ML-DFT-r2SCAN predicts that a CuTc gate electrode on a-HfSiO4 (remark: a learned potential made the glass; this method failed a lab check) has an eWF of 4.2 eV.
ML-DFT-r2SCAN predicts that a crystalline TaCoC2 gate electrode on a-HfO2 (remark: a learned potential made the glass; this method failed a lab check) has an eWF of 4.5 eV.
ML-DFT-r2SCAN gives a crystalline NbAuN2 gate electrode on a-Al2O3 (remark: a learned potential made the glass; this method failed a lab check) an eWF of 4.5 eV.
ML-DFT-r2SCAN predicts that a crystalline W3Ti gate electrode on a-HfSiO4, interfacial oxygen 2 nm⁻² (remark: a learned potential made the glass; this method failed a lab check) has an eWF of 4.3 eV.
ML-DFT-r2SCAN gives a Co3Ag gate electrode on a-HfO2 (remark: a learned potential made the glass; this method failed a lab check) an eWF of 4.1 eV.
ML-DFT-r2SCAN gives a crystalline Hf3Lu gate electrode on a-ZrO2 (remark: a learned potential made the glass; this method failed a lab check) an eWF of 3.5 eV.
ML-DFT-r2SCAN gives a largely disordered Pt3Ir gate electrode on a-HfO2, interfacial oxygen 2 nm⁻² (remark: a learned potential made the glass; this method failed a lab check) an eWF of 5.6 eV.
ML-DFT-r2SCAN predicts that a Sb3Sr gate electrode on a-Al2O3 (remark: a learned potential made the glass; this method failed a lab check) has an eWF of 3.7 eV.
ML-DFT-r2SCAN predicts that a HfRe gate electrode on a-Al2O3 (remark: a learned potential made the glass; this method failed a lab check) has an eWF of 3.7 eV.
ML-DFT-r2SCAN predicts that a crystalline Ta3HfC4 gate electrode on a-HfO2 (remark: a learned potential made the glass; this method failed a lab check) has an eWF of 3.9 eV.
ML-DFT-r2SCAN predicts that an AuGa gate electrode on a-HfSiO4 (remark: a learned potential made the glass; this method failed a lab check) has an eWF of 4.4 eV.
ML-DFT-r2SCAN gives a Be3Pt gate electrode on a-Al2O3 (remark: a learned potential made the glass; this method failed a lab check) an eWF of 3.9 eV.
ML-DFT-r2SCAN gives a largely disordered Sn3Co gate electrode on a-HfO2, interfacial oxygen 7 nm⁻² (remark: a learned potential made the glass; this method failed a lab check) an eWF of 4.8 eV.
ML-DFT-r2SCAN predicts that a largely disordered PtY gate electrode on a-ZrO2, interfacial oxygen 2 nm⁻² (remark: a learned potential made the glass; this method failed a lab check) has an eWF of 3.5 eV.
ML-DFT-r2SCAN gives a crystalline Al3Tc gate electrode on a-HfSiO4 (remark: a learned potential made the glass; this method failed a lab check) an eWF of 4.0 eV.
ML-DFT-r2SCAN predicts that Ta3In on amorphous HfO2 with 2 O/nm² between them (remark: a learned potential made the glass; this method failed a lab check) has an eWF of 4.0 eV.
ML-DFT-r2SCAN predicts that a crystalline Ru3Ta gate electrode on a-Al2O3 (remark: a learned potential made the glass; this method failed a lab check) has an eWF of 4.5 eV.
ML-DFT-r2SCAN predicts that crystalline W3ZrN4 on amorphous HfSiO4 with 4.5 O/nm² between them (remark: a learned potential made the glass; this method failed a lab check) has an eWF of 4.9 eV.
ML-DFT-r2SCAN predicts that a Zr3Sr gate electrode on a-ZrO2 (remark: a learned potential made the glass; this method failed a lab check) has an eWF of 3.5 eV.
ML-DFT-r2SCAN gives ZrIn on amorphous SiO2 (remark: a learned potential made the glass; this method failed a lab check) an eWF of 4.1 eV.
ML-DFT-r2SCAN predicts that a CaRu gate electrode on a-Al2O3 (remark: a learned potential made the glass; this method failed a lab check) has an eWF of 3.3 eV.
ML-DFT-r2SCAN gives a crystalline LaZrC2 gate electrode on a-ZrO2 (remark: a learned potential made the glass; this method failed a lab check) an eWF of 3.5 eV.
ML-DFT-r2SCAN gives a crystalline W3MoC4 gate electrode on a-HfO2, interfacial oxygen 4.5 nm⁻² (remark: a learned potential made the glass; this method failed a lab check) an eWF of 5.2 eV.
ML-DFT-r2SCAN gives a Pt3Ni gate electrode on a-HfO2, interfacial oxygen 7 nm⁻² (remark: a learned potential made the glass; this method failed a lab check) an eWF of 6.1 eV.